Properties predicted by machine learning for known or invented materials (not simulated directly):

AlAs0.875Sb0.125/InP on GaAs(001) by ML-HSE06 + SOC (remark: this method failed a lab check) -> hole barrier from the first layer into the second 0.1 eV
Y2O2S (yttrium oxide sulfide) (#164), Cr-for-Y substitution (Cr_Y) by ML-r2SCAN with HSE06 band edges (remark: further charges may be stable) -> transition level above valence band (0/-1) 2.1 eV
amorphous SiO2/HfO2 with an oxide layer of 50% Lu and 50% V by ML-r²SCAN (remark: a learned potential made the glass; this method failed a lab check; the HfO2 is largely crystalline) -> threshold shift -0.12 V
junction between In0.875Al0.125As0.8125Sb0.1875 and In0.5Al0.5As0.6875P0.3125, strained to GaSb (110) by ML-HSE06 + SOC (remark: this method failed a lab check) -> electron barrier from the first layer into the second 0.3 eV
potassium telluride (110) covered by CoSn(10-10), fit 2 by ML-r2SCAN+rVV10 with HSE06 band edges (remark: this method failed a lab check) -> electron barrier 0.9 eV
Zr6S3N4O3 (Cmcm) by ML-r²SCAN (remark: without LO-TO splitting) -> highest zone-center phonon frequency 758 cm-1
Cs3SbS4 (cesium thioantimonate(V)) (#36) by ML-r2SCAN and r2SCAN+rVV10 -> static dielectric constant 7
junction between LaGa0.75Sc0.25O3 and KTa0.5Nb0.5O3, strained to K0.5Ag0.5NbO3 (001) by an ML model of a dielectric-dependent hybrid + SOC (remark: this method failed a lab check) -> hole barrier from the first layer into the second 0.0 eV
indium(101)–hafnium germanate (001) interface by ML-r2SCAN+rVV10 with HSE06 band edges -> electron barrier 1.4 eV
gallium arsenide (100) covered by Mg2Y by ML-r²SCAN -> interface energy -1.3 J/m²
hafnium(0001)/1L hafnium diselenide by ML-r2SCAN+rVV10 with HSE06 band edges (remark: this method failed a lab check) -> electron barrier 0.2 eV
glassy 85.2Sc2O3–14.8SrO (mol%) by an ML model of a learned potential -> density 3.9 g/cm³
double-layer YS2Se by ML-r2SCAN+rVV10 (remark: this method failed a lab check) -> work of separation 0.36 J/m²
glassy W17S65Te18 by ML-r²SCAN (remark: a learned potential made the glass) -> static dielectric constant 12
double-layer ZrTiSe4 by ML-r2SCAN+rVV10 (remark: this method failed a lab check) -> work of separation 0.31 J/m²
lithium peroxide (10-10) covered by ytterbium disilicide (11-20), fit 2 by ML-r2SCAN+rVV10 with HSE06 band edges (remark: this method failed a lab check) -> electron barrier 2.1 eV
Mg2CaBaO4 (#139) by ML-r2SCAN+U -> formation energy -2.9 eV/atom
junction between InAlP (In fraction 0.375) and GaAsP (P fraction 0.375), strained to Ge (001) by ML-HSE06 + SOC (remark: this method failed a lab check) -> electron barrier from the first layer into the second 0.2 eV
amorphous Zr65N35 oxide by ML-r2SCAN with HSE06's shift (remark: a learned potential made the glass; this method failed a lab check) -> predicted Tauc gap 4.1 eV
ZnSn5P6O24 (#146) by ML-r²SCAN -> formation energy -2.1 eV/atom
Ti8Ta18Mn (Im-3m) by ML-r²SCAN (remark: without LO-TO splitting) -> highest zone-center phonon frequency 246 cm-1
AlCaSe2Ge (#119) by ML-r2SCAN+rVV10 -> formation energy -1.1 eV/atom
glassy 37.9Ta2O5–62.1GeO2 (mol%) by ML-r2SCAN+rVV10 (remark: a learned potential made the glass) -> Young's modulus 75 GPa
crystalline MoHf on an amorphous zirconia substrate, with 7 O/nm² at the interface by ML-r²SCAN (remark: a learned potential made the glass) -> unrelaxed work of separation 3.7 J/m²
AlSr3In4 (#123) by ML-r²SCAN -> shear modulus 22 GPa
ThFeCH (#47) by ML-r2SCAN, quasi-harmonic to first order -> mean linear thermal expansion at 300 K by r2SCAN 7 10⁻⁶/K
Ni6Zn5Al3Nb6Ho (#127) by ML-r²SCAN -> bulk modulus 156 GPa
CaB2S4 (#14), S on the B site (S_B) by ML-DD-RSH-CAM (remark: further charges may be stable) -> transition level above valence band (0/-1) 1.6 eV
Mg3ScAl12V6Rh2 (Cmm2) by ML-r²SCAN -> plasma frequency 1.8 eV
Al5Fe6W (#65), (001) slab by ML-r2SCAN+rVV10 -> work function 4.4 eV
I4/mmm Pt2Si(101) on F-43m BAs(110) by ML-r2SCAN+rVV10 (remark: this method failed a lab check) -> work of separation 1.8 J/m²
TiN(001) on LaInO3(100) (orthorhombic perovskite structure) by ML-r2SCAN+rVV10 (remark: this method failed a lab check) -> work of separation 1.9 J/m²